Formula, Theory, Remark, Predicted gap with tail states [eV]
amorphous Si53Al41Ti6 oxide, ML-DFT-HSE06, a learned potential made the glass, 4.63